crystal	space group	theory	result
Ti16SnSb3C12	P-1	ML-r²SCAN	interband contribution to ε_2 at 3 eV 14
Ag2CaMn2O6	R-3	ML-r²SCAN+U shifted to the HSE06 gap	energy at which direct absorption first reaches 1 per micrometre 2.8 eV
Na3Pt4Cd4	Immm	ML-r²SCAN	absorption cross section per particle volume (C_abs/V) for a small sphere immersed in water, 400 to 700 nm 21 μm²/μm³
MnBiBO4	Pnma	ML-r²SCAN+U	volume magnetization μ_0M 0.00 T